# Learned estimates of DFT results

- β-In0.25Al0.75GaO3/β-Ga1.25Al0.75O3 heterojunction (substrate: β-In0.25Ga1.75O3(001)): an ML model of a dielectric-dependent hybrid + spin-orbit coupling (remark: this method failed a lab check) valence-band offset (β-Al0.75In0.25GaO3 minus β-Al0.75Ga1.25O3) 0.01 eV
- SrSnO3/KSb0.5Nb0.5O3 heterojunction (substrate: Sr0.5Ca0.5Zr0.75Ti0.25O3(001)): an ML model of a dielectric-dependent hybrid + spin-orbit coupling (remark: this method failed a lab check) valence-band offset (SrSnO3 minus KNb0.5Sb0.5O3) -0.32 eV
- KNbO3/AgNbO3 on PrScO3(001): an ML model of a dielectric-dependent hybrid + spin-orbit coupling (remark: this method failed a lab check) valence-band offset (KNbO3 minus AgNbO3) -0.58 eV
- Ca0.5Pb0.5Zr0.5Sn0.5O3/Ba0.5Pb0.5TiO3 on SrHfO3(001): an ML model of a dielectric-dependent hybrid + spin-orbit coupling (remark: this method failed a lab check) valence-band offset (Ca0.5Pb0.5Zr0.5Sn0.5O3 minus Ba0.5Pb0.5TiO3) -0.01 eV
- PbSnO3/YLu0.5In0.5O3 heterojunction (substrate: Ba0.5Pb0.5HfO3(001)): an ML model of a dielectric-dependent hybrid + spin-orbit coupling (remark: this method failed a lab check) valence-band offset (PbSnO3 minus YIn0.5Lu0.5O3) 0.30 eV
- NaSb0.75Ta0.25O3/SrSnO3 heterojunction (substrate: LSAT(001)): an ML model of a dielectric-dependent hybrid + spin-orbit coupling (remark: this method failed a lab check) valence-band offset (NaTa0.25Sb0.75O3 minus SrSnO3) -0.11 eV
- β-Ga1.75In0.25O3/β-Ga1.25Al0.75O3 heterojunction (substrate: β-Al0.25In0.5Ga1.25O3(010)): an ML model of a dielectric-dependent hybrid + spin-orbit coupling (remark: this method failed a lab check) valence-band offset (β-In0.25Ga1.75O3 minus β-Al0.75Ga1.25O3) -0.08 eV
- BiGaO3/PbTiO3 heterojunction (substrate: SrTiO3(001)): an ML model of a dielectric-dependent hybrid + spin-orbit coupling (remark: this method failed a lab check) valence-band offset (BiGaO3 minus PbTiO3) -0.23 eV
- BiScO3/CaSn0.75Hf0.25O3 heterojunction (substrate: Ba0.5Pb0.5Zr0.5Ge0.5O3(001)): an ML model of a dielectric-dependent hybrid + spin-orbit coupling (remark: this method failed a lab check) valence-band offset (BiScO3 minus CaHf0.25Sn0.75O3) 1.42 eV
- YInO3/BaSn0.5Hf0.5O3 heterojunction (substrate: SrHf0.75Ti0.25O3(001)): an ML model of a dielectric-dependent hybrid + spin-orbit coupling (remark: this method failed a lab check) valence-band offset (YInO3 minus BaHf0.5Sn0.5O3) 0.69 eV
- KNbO3/LaAlO3 heterojunction (substrate: LaGaO3(001)): an ML model of a dielectric-dependent hybrid + spin-orbit coupling (remark: this method failed a lab check) valence-band offset (KNbO3 minus LaAlO3) -0.03 eV
- β-Al1.25In0.25Ga0.5O3/β-AlIn0.5Ga0.5O3 on β-Ga2O3(−201): an ML model of a dielectric-dependent hybrid + spin-orbit coupling (remark: this method failed a lab check) valence-band offset (β-Al1.25In0.25Ga0.5O3 minus β-AlIn0.5Ga0.5O3) -0.37 eV
- PbTiO3/PbGeO3 heterojunction (substrate: PbGeO3(001)): an ML model of a dielectric-dependent hybrid + spin-orbit coupling (remark: this method failed a lab check) valence-band offset (PbTiO3 minus PbGeO3) 0.43 eV
- Pb0.5Ba0.5SnO3/Sr0.5Ca0.5Zr0.5Hf0.5O3 heterojunction (substrate: PrScO3(001)): an ML model of a dielectric-dependent hybrid + spin-orbit coupling (remark: this method failed a lab check) valence-band offset (Ba0.5Pb0.5SnO3 minus Sr0.5Ca0.5Zr0.5Hf0.5O3) 0.51 eV
- β-Ga0.5Al1.5O3/β-Ga2O3 heterojunction (substrate: β-Al0.25Ga1.75O3(010)): an ML model of a dielectric-dependent hybrid + spin-orbit coupling (remark: this method failed a lab check) valence-band offset (β-Al1.5Ga0.5O3 minus β-Ga2O3) -0.13 eV
- LaLuO3/LaSc0.5Al0.5O3 heterojunction (substrate: LaAl0.5Lu0.5O3(001)): an ML model of a dielectric-dependent hybrid + spin-orbit coupling (remark: this method failed a lab check) valence-band offset (LaLuO3 minus LaAl0.5Sc0.5O3) 0.42 eV
- BiSc0.25Al0.75O3/PbGe0.5Ti0.5O3 heterojunction (substrate: CaZr0.75Ti0.25O3(001)): an ML model of a dielectric-dependent hybrid + spin-orbit coupling (remark: this method failed a lab check) valence-band offset (BiAl0.75Sc0.25O3 minus PbTi0.5Ge0.5O3) -0.31 eV
- β-Al1.25In0.5Ga0.25O3/β-Al0.25In0.5Ga1.25O3 on β-AlIn0.25Ga0.75O3(−201): an ML model of a dielectric-dependent hybrid + spin-orbit coupling (remark: this method failed a lab check) valence-band offset (β-Al1.25In0.5Ga0.25O3 minus β-Al0.25In0.5Ga1.25O3) -0.29 eV
- SrSnO3/BiScO3 on PbTiO3(001): an ML model of a dielectric-dependent hybrid + spin-orbit coupling (remark: this method failed a lab check) valence-band offset (SrSnO3 minus BiScO3) -1.64 eV
- PbHfO3/Sr0.5Pb0.5Zr0.75Sn0.25O3 heterojunction (substrate: LaGa0.5Sc0.5O3(001)): an ML model of a dielectric-dependent hybrid + spin-orbit coupling (remark: this method failed a lab check) valence-band offset (PbHfO3 minus Sr0.5Pb0.5Zr0.75Sn0.25O3) 0.05 eV
- YLuO3/Pb0.5Ba0.5SnO3 heterojunction (substrate: Ba0.5Ca0.5Hf0.25Sn0.75O3(001)): an ML model of a dielectric-dependent hybrid + spin-orbit coupling (remark: this method failed a lab check) valence-band offset (YLuO3 minus Ba0.5Pb0.5SnO3) 0.53 eV
- SrZrO3/LaAlO3 heterojunction (substrate: PrScO3(001)): an ML model of a dielectric-dependent hybrid + spin-orbit coupling (remark: this method failed a lab check) valence-band offset (SrZrO3 minus LaAlO3) -0.62 eV
- LaGaO3/PbGe0.5Zr0.5O3 heterojunction (substrate: SrTiO3(001)): an ML model of a dielectric-dependent hybrid + spin-orbit coupling (remark: this method failed a lab check) valence-band offset (LaGaO3 minus PbZr0.5Ge0.5O3) -0.93 eV
- Pb0.5Ba0.5HfO3/PbSnO3 heterojunction (substrate: Sr0.5Pb0.5Hf0.5Sn0.5O3(001)): an ML model of a dielectric-dependent hybrid + spin-orbit coupling (remark: this method failed a lab check) valence-band offset (Ba0.5Pb0.5HfO3 minus PbSnO3) -0.02 eV
- SrTiO3/Sr0.5Ba0.5TiO3 heterojunction (substrate: LSAT(001)): an ML model of a dielectric-dependent hybrid + spin-orbit coupling (remark: this method failed a lab check) valence-band offset (SrTiO3 minus Ba0.5Sr0.5TiO3) -0.07 eV
- BiGaO3/LaIn0.5Ga0.5O3 heterojunction (substrate: CaTiO3(001)): an ML model of a dielectric-dependent hybrid + spin-orbit coupling (remark: this method failed a lab check) valence-band offset (BiGaO3 minus LaGa0.5In0.5O3) 1.08 eV
- Sr0.5Ba0.5HfO3/KTaO3 heterojunction (substrate: KTaO3(001)): an ML model of a dielectric-dependent hybrid + spin-orbit coupling (remark: this method failed a lab check) valence-band offset (Ba0.5Sr0.5HfO3 minus KTaO3) -0.10 eV
- Pb0.5Ba0.5ZrO3/Bi0.5La0.5ScO3 heterojunction (substrate: SrTiO3(001)): an ML model of a dielectric-dependent hybrid + spin-orbit coupling (remark: this method failed a lab check) valence-band offset (Ba0.5Pb0.5ZrO3 minus La0.5Bi0.5ScO3) -0.16 eV
- LaGa0.75Sc0.25O3/BiGa0.25Sc0.75O3 on NdGaO3(001): an ML model of a dielectric-dependent hybrid + spin-orbit coupling (remark: this method failed a lab check) valence-band offset (LaGa0.75Sc0.25O3 minus BiGa0.25Sc0.75O3) -1.17 eV
- β-Al0.25In0.5Ga1.25O3/β-AlGa0.5In0.5O3 heterojunction (substrate: β-Al1.25In0.5Ga0.25O3(010)): an ML model of a dielectric-dependent hybrid + spin-orbit coupling (remark: this method failed a lab check) valence-band offset (β-Al0.25In0.5Ga1.25O3 minus β-AlIn0.5Ga0.5O3) 0.19 eV
- Sr0.5Ca0.5ZrO3/PbZr0.75Sn0.25O3 on LaYO3(001): an ML model of a dielectric-dependent hybrid + spin-orbit coupling (remark: this method failed a lab check) valence-band offset (Sr0.5Ca0.5ZrO3 minus PbZr0.75Sn0.25O3) -1.00 eV
- BiAlO3/NaSb0.5Ta0.5O3 heterojunction (substrate: NdGaO3(001)): an ML model of a dielectric-dependent hybrid + spin-orbit coupling (remark: this method failed a lab check) valence-band offset (BiAlO3 minus NaTa0.5Sb0.5O3) 1.31 eV